At the ML-r2SCAN meta-GGA level, AgAlGeS4 [#82] shows a largest clamped film e31f of 0.237 C/m².
According to ML-r2SCAN meta-GGA, S3ScY [#161] has a largest clamped film e31f of 0.260 C/m².
At the ML-r2SCAN and HSE06 level, La3FeAlO7 [P63] shows a largest clamped film e31f of 1.48 C/m².
According to ML-r2SCAN meta-GGA, Al2S3TeZn [#1] has a largest clamped film e31f of 0.168 C/m².
According to ML-r2SCAN and HSE06, Bi15GdSe24 [#5] has a largest clamped film e31f of 0.332 C/m².
According to ML-r2SCAN meta-GGA, Ca2V3WO11 [Pna21] has a largest clamped film e31f of 0.49 C/m².
At the ML-r2SCAN meta-GGA level, BiCuF5 [P1] shows a largest clamped film e31f of 0.93 C/m².
At the ML-r2SCAN+U and HSE06 level, Cr2NbO12SbSn2 [#102] shows a largest clamped film e31f of 0.157 C/m².